# Learned estimates of DFT results for known or invented materials

compound; space group; system; functional; result
AlP₄Sc₃; I-42m; -; ML-r2SCAN; electronic polarizability αe 27 Å³ per formula unit
In3Ga3P4O15; P3m1; at 300 K; ML-r2SCAN; constant-volume volumetric heat capacity ρc_v 2.0 MJ/(m³ K)
Ba₂MoO₆Ta; I4/m; -; ML-r2SCAN+U; energy difference from the first conduction band to the next with the same spin 0.6 eV
Ag₂Ti; P-62m; -; ML-r2SCAN; mean acoustic wave velocity 2.4 km/s
AsH₆Na₂Os; P-3m1; -; ML-r2SCAN shifted to the HSE06 gap; estimated energy difference ΔE (absorption onset minus band gap) 0.39 eV
AuIn₂NZr; P4/mmm; -; ML-r2SCAN; L* 80
Gd2MgCo2; Cmmm; -; ML-r2SCAN; cell volume per atom 22 A^3/atom
CuO₃Zn₂; Pm; -; ML-r2SCAN+U; vibrational free energy at 200 K 45 meV per atom
AsAu₃La₂MgSb₃; P3m1; -; ML-r2SCAN; plasmonic quality factor −ε1/ε2 at 633 nm 0.0
BaIn₃O₇Y; Cmm2; -; ML-r2SCAN; hole effective mass along the c axis 4 m_e
Au₃Sb₂Sr; C2/m; -; ML-r2SCAN+rVV10; ε″ (interband, 0.75 eV) 29
Pd(111)/ErAs(100) junction; -; -; ML-r2SCAN+rVV10; work function of the film minus that of the substrate 1.3 eV